crystal & space group & theory & remark & highest zone-center phonon [cm⁻¹] \\
\hline
CsBr & Pm-3m & ML-r2SCAN+rVV10 & without LO-TO splitting & 105 \\
Cd2VO4 & C2/m & ML-r2SCAN+U & without LO-TO splitting & 735 \\
Mo3ReTl4Eu2 & R-3m & ML-r2SCAN & without LO-TO splitting & 253 \\
ZnCa3Te4 & P-43m & ML-r2SCAN+rVV10 & without LO-TO splitting & 206 \\
TeO & C2/c & ML-r2SCAN & without LO-TO splitting & 609 \\
MnC12Br4H8Se2Cl2 & P-1 & ML-r2SCAN+rVV10 & without LO-TO splitting & 2928 \\
Mg2SrO3 & P-3m1 & ML-r2SCAN0 & without LO-TO splitting & 611 \\
BaMgTe2O8 & P-1 & ML-r2SCAN & without LO-TO splitting & 793 \\
VSc3O7 & P21 & ML-r2SCAN & without LO-TO splitting & 840 \\
MgSnP2O7 & P21/c & ML-r2SCAN & without LO-TO splitting & 1220 \\
Be2BaO3 & Immm & ML-r2SCAN & without LO-TO splitting & 830 \\
HoO4N & Aem2 & ML-r2SCAN0 & without LO-TO splitting & 1730 \\
Mg12Sr8Si5Ge5 & P-1 & ML-r2SCAN & without LO-TO splitting & 326 \\
MoSr2O5 & C2/m & ML-HSE06 & without LO-TO splitting & 943 \\
ZnGdRbS3 & Cmcm & ML-r2SCAN+rVV10 & without LO-TO splitting & 336 \\
Gd3AsO7 & Pnma & ML-HSE06 & without LO-TO splitting & 791 \\
Al3Ga5As8 & P-4 & ML-r2SCAN+rVV10 & without LO-TO splitting & 370 \\
AlTeI & Pnma & ML-r2SCAN & without LO-TO splitting & 406 \\
TiBa4O6 & P21212 & ML-r2SCAN0 & without LO-TO splitting & 715 \\
GaCd2Zn2K3F14 & R-3 & ML-r2SCAN & without LO-TO splitting & 547 \\
TiAl2InO6 & P63/m & ML-r2SCAN+U & without LO-TO splitting & 846 \\
Ca3Ba2P4 & P21/c & ML-r2SCAN & without LO-TO splitting & 364 \\
RhScSrS4 & R3m & ML-r2SCAN+rVV10 & without LO-TO splitting & 372 \\
Ca2MnHfO6 & Cmmm & ML-r2SCAN+U & without LO-TO splitting & 811 \\
Ca2TeF2 & I4/mmm & ML-r2SCAN & without LO-TO splitting & 330 \\
Mn2C6H2Ba4·2H2O & C2/m & ML-r2SCAN & without LO-TO splitting & 2854 \\
Fe2O2S & P63/mmc & ML-r2SCAN & without LO-TO splitting & 602 \\
Ni2Cr2Mn6Ac8S3O36 & P21/c & ML-r2SCAN+U & without LO-TO splitting & 983 \\
NbScO4 & P21/c & ML-r2SCAN+rVV10 & without LO-TO splitting & 833 \\
GaBiCaB2O7 & Cmm2 & ML-r2SCANh & without LO-TO splitting & 1132 \\
PdSrF6 & Pbcm & ML-r2SCAN & without LO-TO splitting & 631 \\
Ni2BaAs2O8 & R-3 & ML-PBEsol+U & without LO-TO splitting & 874 \\